Surrogate-model predictions for materials that may not exist (not simulated directly).

When W6In4N9 (space group R3m) is calculated with ML-r²SCAN, the mean imaginary part of the interband dielectric function from 800 to 2500 nm is 19.6.
We ran ML-r²SCAN on CuPt5Pd6 (space group Cmmm) and found that its mean imaginary part of the interband dielectric function from 800 to 2500 nm is 67.1.
When AlMo2Ti (space group F-43m) is calculated with ML-r²SCAN, the mean imaginary part of the interband dielectric function from 800 to 2500 nm is 42.0.
We ran ML-r²SCAN on Sc6RhIn2 (space group P-62m) and found that its mean imaginary part of the interband dielectric function from 800 to 2500 nm is 29.8.
We ran ML-r²SCAN on AuNbTa2S (space group P4/mmm) and found that its mean imaginary part of the interband dielectric function from 800 to 2500 nm is 39.2.
When Sc8NSe3S4 (space group Pm) is calculated with ML-r²SCAN, the mean imaginary part of the interband dielectric function from 800 to 2500 nm is 23.7.
When PbIn2Ag4 (space group Cm) is calculated with ML-r²SCAN, the mean imaginary part of the interband dielectric function from 800 to 2500 nm is 62.5.
When PbIn8Sb (space group Cmmm) is calculated with ML-r²SCAN, the mean imaginary part of the interband dielectric function from 800 to 2500 nm is 73.8.
We ran ML-r²SCAN on Zn6AgSn4Te4Pt (space group C2/m) and found that its mean imaginary part of the interband dielectric function from 800 to 2500 nm is 16.2.
We ran ML-r²SCAN on SnNi9Zr2 (space group Ama2) and found that its mean imaginary part of the interband dielectric function from 800 to 2500 nm is 54.3.
We ran ML-r²SCAN on Ru15GeB24 (space group P3m1) and found that its mean imaginary part of the interband dielectric function from 800 to 2500 nm is 23.7.
We ran ML-r²SCAN on Mg2Pd3Ca2 (space group C2/m) and found that its mean imaginary part of the interband dielectric function from 800 to 2500 nm is 30.3.
We ran ML-r²SCAN on IrCoTiHf (space group F-43m) and found that its mean imaginary part of the interband dielectric function from 800 to 2500 nm is 28.0.
When Cu3AgPt4La2 (space group Pmmm) is calculated with ML-r²SCAN, the mean imaginary part of the interband dielectric function from 800 to 2500 nm is 35.7.
When V2Cr8Cu3Re10Sn (space group R3m) is calculated with ML-r²SCAN, the mean imaginary part of the interband dielectric function from 800 to 2500 nm is 53.7.
When Sr3InAlSn2 (space group Imm2) is calculated with ML-r²SCAN, the mean imaginary part of the interband dielectric function from 800 to 2500 nm is 8.2.
When Bi4AuPd3Sr2 (space group P-4m2) is calculated with ML-r2SCAN+rVV10, the mean imaginary part of the interband dielectric function from 800 to 2500 nm is 34.5.
When Al2GaPd5 (space group I4/mmm) is calculated with ML-r²SCAN, the mean imaginary part of the interband dielectric function from 800 to 2500 nm is 29.7.
When ScPd2Pt (space group R-3m) is calculated with ML-r²SCAN, the mean imaginary part of the interband dielectric function from 800 to 2500 nm is 28.7.
When Ti15Lu16 (space group R-3m) is calculated with ML-r²SCAN, the mean imaginary part of the interband dielectric function from 800 to 2500 nm is 40.4.
When Zn3PtTb2 (space group Fmmm) is calculated with ML-r²SCAN, the mean imaginary part of the interband dielectric function from 800 to 2500 nm is 43.4.
We ran ML-r²SCAN on Ca2Sc4MnZnGa4Ge (space group P4/nmm) and found that its mean imaginary part of the interband dielectric function from 800 to 2500 nm is 29.4.
We ran ML-r²SCAN on Sr8RhAu2 (space group C2/m) and found that its mean imaginary part of the interband dielectric function from 800 to 2500 nm is 29.2.
We ran ML-r²SCAN on Co5B6 (space group Cmmm) and found that its mean imaginary part of the interband dielectric function from 800 to 2500 nm is 31.4.
When Tl15SnBi4 (space group P4/mmm) is calculated with ML-r2SCAN+rVV10, the mean imaginary part of the interband dielectric function from 800 to 2500 nm is 51.3.
We ran ML-r²SCAN on ScZr2InO (space group P4/mmm) and found that its mean imaginary part of the interband dielectric function from 800 to 2500 nm is 30.6.
We ran ML-r²SCAN on LaPd2In4Si (space group P4/nmm) and found that its mean imaginary part of the interband dielectric function from 800 to 2500 nm is 34.0.
When Sn3Ti6Te4S2 (space group P-3m1) is calculated with ML-r2SCAN+rVV10, the mean imaginary part of the interband dielectric function from 800 to 2500 nm is 27.4.
We ran ML-r²SCAN on Ba3In3Si4Ag4Ge4Pd4 (space group P3m1) and found that its mean imaginary part of the interband dielectric function from 800 to 2500 nm is 28.3.
When Ni7Mg3B4 (space group C2/m) is calculated with ML-r²SCAN, the mean imaginary part of the interband dielectric function from 800 to 2500 nm is 42.5.
We ran ML-r²SCAN on Nb12VGe3 (space group P4/mmm) and found that its mean imaginary part of the interband dielectric function from 800 to 2500 nm is 61.2.
When Pb3TaZr4 (space group P4/mmm) is calculated with ML-r²SCAN, the mean imaginary part of the interband dielectric function from 800 to 2500 nm is 34.3.